Sr2NiRh3As4 (space group P-4m2) by ML-DFT-r2SCAN -> longitudinal sound speed 4.56 km/s
Ag2SmP2S7 (space group No. 15) by ML-r2SCAN+rVV10 shifted to the HSE06 gap -> birefringence at long wavelengths 0.133
hexagonal NbAu<sub>2</sub> (11-20) deposited on orthorhombic BaGeO<sub>3</sub> (001), coincidence cell 2 by ML-r2SCAN+rVV10 -> shortest distance across 2.01 Å
copper plutonium bromide CuPuBr<sub>6</sub> (space group No. 12) by ML-r2SCAN+rVV10 shifted to the HSE06 gap -> birefringence at 589 nm 0.65
NbNiIr (space group P63/mmc) by ML-DFT-r2SCAN -> absorption of a small sphere in water (700 to 1350 nm) 3.77 μm²/μm³
Ba3Y2As4 (space group C2/c) by ML-r2SCAN+rVV10 shifted to the HSE06 gap -> refractive index at long wavelengths 2.84
In0.125Ga0.875Sb/In0.0625Al0.875Ga0.0625As on GaSb(001) by ML-HSE06 + spin-orbit coupling -> estimated first layer's gap 0.452 eV
LaZnGa2Si (space group Imm2) by ML-DFT-r2SCAN -> hydrostatic bulk modulus 80 GPa